Rough figures, taken from calculations and perturbed at random.

With exchange and correlation described by approximate r2SCAN, the binding energy (positive if they attract) (Si_Hf(+1) + v_Hf(0) → Si_Hf–v_Hf(+1)) for Va_Hf-Si_Hf in HfZrO₄ (Pc, an ordered alloy) (remark: Si_Hf–v_Hf(+1) can rearrange into a lower defect; the host may rearrange around Si_Hf–v_Hf(+1); a lower state of Si_Hf–v_Hf(+1) may be missing; v_Hf(0) can rearrange into a lower defect; the host may rearrange around v_Hf(0); v_Hf can rearrange into a lower defect) is 1.6 eV.
For a system consisting of the As dopant occupying Si site 8 in the film of an a-Ti₀.₅₀(Si,Ge)0.50-on-Si₀.₅Ge₀.₅ contact (coordination 3 Ti + 1 Ge + 1 Si, sample 7), the approximate HSE06+SOC shift of the electron barrier is 0.03 eV.
Within the approximate HSE06 approximation, the transition level above valence band (0/-2) for Va_O-C_O in o-HfO₂ (Pca2₁) takes the value about 4.5 eV.
Result for Cl as an interstitial at the interface of Si0.75Ge0.25 on Si(110) (1.19×10¹⁴ per cm²) (remark: the alloy is an ordered stand-in), approximate r2SCAN level, segregation energy (from the interior of Si0.75Ge0.25): -0.03 eV.
We report the approximate HSE06 segregation energy (from the interior of Si0.25Ge0.75) for Na as an interstitial at the interface of Ge on Si0.25Ge0.75(001) (1.59×10¹⁴ per cm²) (remark: the alloy is an ordered stand-in) as 0.04 eV.
Result for Fe in place of Al or Ga at the interface of AlN on GaN(0001) (2.85×10¹⁴ per cm²), approximate HSE06 level, shift of the band offsets (AlN less GaN): about -0.06 eV.
Checked the approximate r2SCAN migration barrier (in all three dimensions) for Ge migration by the interstitial mechanism in BAs (F-43m, zinc-blende, charge 0) and got about 2.68 eV.
Next is In migration by the vacancy mechanism in ZnO (P63mc, wurtzite, on Zn's site, paired with a vacancy of Zn, charge -1), where approximate r2SCAN puts the top of the highest hop in which the guest moves at about 0.15 eV.
In the approximate LDA (Quantum ESPRESSO, on a learned potential's structure) description of a Σ19(331) grain boundary in Cu with S in hole 1 and S in hole 2, in a 2-fold cell, the segregation energy per defect is -0.8 eV.
